ML estimates (not simulated directly)

[ML-DFT (r2SCAN)] largely disordered W3La on amorphous Al2O3 with 7 O/nm² between them (remark: a learned potential made the glass; this method failed a lab check): effective metal work function = 3.24 eV
[ML-DFT (r2SCAN)] Hf₃Ni/Al₂O₃ interface, with 2 interfacial O atoms per nm² (remark: a learned potential made the glass; this method failed a lab check): effective metal work function = 3.68 eV
[ML-DFT (r2SCAN)] crystalline TiAlN₂/ZrO₂ interface, with 4.5 interfacial O atoms per nm² (remark: a learned potential made the glass; this method failed a lab check): effective metal work function = 4.65 eV
[ML-DFT (r2SCAN)] Mg₃Al/Al₂O₃ interface (remark: a learned potential made the glass; this method failed a lab check): effective metal work function = 3.39 eV
[ML-DFT (r2SCAN)] crystalline TiW on amorphous Al2O3 (remark: a learned potential made the glass; this method failed a lab check): effective metal work function = 4.06 eV
[ML-DFT (r2SCAN)] CrRh/ZrO₂ interface (remark: a learned potential made the glass; this method failed a lab check): effective metal work function = 4.34 eV
[ML-DFT (r2SCAN)] crystalline Sr₃Ti/ZrO₂ interface (remark: a learned potential made the glass; this method failed a lab check): effective metal work function = 3.50 eV
[ML-DFT (r2SCAN)] Pt₃Ba/ZrO₂ interface (remark: a learned potential made the glass; this method failed a lab check): effective metal work function = 3.87 eV
[ML-DFT (r2SCAN)] largely disordered AlAu/HfO₂ interface, with 7 interfacial O atoms per nm² (remark: a learned potential made the glass; this method failed a lab check): effective metal work function = 3.96 eV
[ML-DFT (r2SCAN)] Ti3Rh on amorphous SiO2 (remark: a learned potential made the glass; this method failed a lab check): effective metal work function = 3.78 eV
[ML-DFT (r2SCAN)] RuHf/Al₂O₃ interface (remark: a learned potential made the glass; this method failed a lab check): effective metal work function = 3.79 eV
[ML-DFT (r2SCAN)] Os₃Bi/ZrO₂ interface (remark: a learned potential made the glass; this method failed a lab check): effective metal work function = 4.38 eV